Machine-learning estimates for known or invented materials (not calculations).

ML-r2SCAN+rVV10 predicts that amorphous Hf55K29Cu16 oxide (remark: a learned potential made the glass) has a density of 7.12 g/cm³.
ML-r2SCAN+rVV10 predicts that amorphous Bi33.2La6.8Sc5.5O27.3N27.3 (remark: a learned potential made the glass) has a density of 7.30 g/cm³.
ML-r2SCAN+rVV10 predicts that amorphous Zn/B-doped SiO2 (14 cation % Zn and 10 cation % B) (remark: a learned potential made the glass) has a density of 2.46 g/cm³.
ML-r2SCAN+rVV10 predicts that amorphous Ge-doped In2O3 (6 cation % Ge) (remark: a learned potential made the glass) has a density of 6.77 g/cm³.
ML-r2SCAN+rVV10 gives amorphous In-Si-Zn-O (cation ratio In:Si:Zn = 62:20:18) (remark: a learned potential made the glass) a density of 5.80 g/cm³.
ML-DFT (r2SCAN) predicts that cobalt-scandium-silicon glass (66 at.% Co, 9 at.% Sc and 25 at.% Si) (remark: a learned potential made the glass) has a density of 6.94 g/cm³.
ML-r2SCAN+rVV10 predicts that amorphous Y51Bi41Si8 oxide (remark: a learned potential made the glass) has a density of 6.59 g/cm³.
ML-DFT (r2SCAN) gives calcium-lead-boron glass (68 at.% Ca, 23 at.% Pb and 9 at.% B) (remark: a learned potential made the glass) a density of 3.19 g/cm³.
ML-r2SCAN+rVV10 predicts that amorphous Si66H34 oxynitride with 18% N (remark: a learned potential made the glass) has a density of 2.46 g/cm³.
ML-r2SCAN+rVV10 gives amorphous Ti-La-Mg-O (cation ratio Ti:La:Mg = 47:28:25) (remark: a learned potential made the glass) a density of 4.64 g/cm³.
ML-r2SCAN+rVV10 gives amorphous (Ti0.66Te0.34)O2 (remark: a learned potential made the glass) a density of 4.52 g/cm³.
ML-r2SCAN+rVV10 gives amorphous silver-tellurium-selenium (48 at.% Ag, 35 at.% Te and 17 at.% Se) (remark: a learned potential made the glass) a density of 7.32 g/cm³.